Approximate values from a learned model for possibly hypothetical materials (not calculations).

When Cs8Ta6O19 (space group I4/m) is calculated with ML-r2SCANh (remark: without LO-TO splitting), the highest optical phonon frequency at Γ is 933 cm^-1.